Estimated by a model fitted to DFT

ML-predicted HSE06 gives the complex formed by Lu on the Ga site and Be at an interstitial site in wurtzite gallium nitride (P6_3mc, hexagonal) a binding energy of the complex (Fermi energy at the valence band edge, positive = bound) of 0.36 eV.
ML-estimated HSE06 predicts that the complex formed by Te on a lattice site and Na at an interstitial site in diamond cubic silicon (Fd-3m, cubic) has a binding energy of the complex (Te_Si^{+} + Na_i^{+} → (Te_Si–Na_i)^{2+}, positive = bound) of -0.23 eV.
ML-predicted HSE06 predicts that La on Hf's site next to W on Hf's site in HfO2 (Pca21) has a binding energy of the complex (La_Hf^{-} + W_Hf^{4-} → (La_Hf–W_Hf)^{5-}, positive = bound) of -0.12 eV.
estimated HSE06 predicts that the complex formed by Ta on the Hf site and N at an interstitial site in monoclinic HZO (Pc, monoclinic) (chemically ordered alloy) has a binding energy of the complex (neutral pair from neutral constituents, positive = bound) of 2.51 eV.
estimated HSE06 gives the complex formed by B on the Si site and K on the C site in 4H-silicon carbide (P6_3mc, hexagonal) a binding energy of the complex (B_Si^{-} + K_C^{2-} → (B_Si–K_C)^{3-}, positive = bound) of 0.64 eV.
ML-predicted HSE06 gives the complex formed by Li at an interstitial site and Ni at an interstitial site in theta-alumina a binding energy of the complex (Li_i^{+} + Ni_i^{0} → (Li_i–Ni_i)^{+}, positive = bound) of 0.29 eV.
ML-predicted HSE06 predicts that the complex formed by Ca on the Si site and Li at an interstitial site in α-quartz silica has a binding energy of the complex (neutral pair from neutral constituents, positive = bound) of 7.06 eV.
ML-estimated HSE06 gives the complex formed by N on the O site and F at an interstitial site in zircon-type hafnium silicate a binding energy of the complex (N_O^{2+} + F_i^{+} → (N_O–F_i)^{3+}, positive = bound) of 3.56 eV.
ML-HSE06 predicts that Ag on Si's site next to interstitial Mn in beta-Si3N4 (P63/m) has a binding energy of the complex (neutral pair from neutral constituents, positive = bound) of 5.41 eV.
ML-HSE06 gives the complex formed by Hf on the Ti site and Re on the Ti site in anatase (titanium dioxide) a binding energy of the complex (Hf_Ti^{0} + Re_Ti^{3+} → (Hf_Ti–Re_Ti)^{3+}, positive = bound) of 0.01 eV.
ML-predicted HSE06 gives the complex formed by Si on the B site and Cu at an interstitial site in c-boron nitride a binding energy of the complex (neutral pair from neutral constituents, positive = bound) of 2.81 eV.
surrogate HSE06 predicts that the complex formed by La on the In site and Ta on the Zn site in monoclinic IGZO (P2/m, monoclinic) (chemically ordered alloy) has a binding energy of the complex (La_In^{0} + Ta_Zn^{3+} → (La_In–Ta_Zn)^{3+}, positive = bound) of 0.15 eV.
ML-HSE06 gives the complex formed by Ca on the Mg site and Na on the Mg site in rock-salt magnesium oxide a binding energy of the complex (Fermi energy at the valence band edge, positive = bound) of 0.34 eV.
ML-HSE06 predicts that the complex formed by La on the Si site and the O vacancy in orthorhombic disilicon dinitride oxide (Cmc2_1, orthorhombic) has a binding energy of the complex (La_Si^{-} + V_O^{2+} → (La_Si–V_O)^{+}, positive = bound) of 4.72 eV.
ML-HSE06 gives the complex formed by Sn on the Ga site and N at an interstitial site in cubic gallium arsenide a binding energy of the complex (Fermi energy at mid-gap, positive = bound) of 0.52 eV.
surrogate HSE06 predicts that the complex formed by F on the O site and Cu at an interstitial site in c-indium oxide has a binding energy of the complex (F_O^{+} + Cu_i^{2+} → (F_O–Cu_i)^{3+}, positive = bound) of -0.7 eV.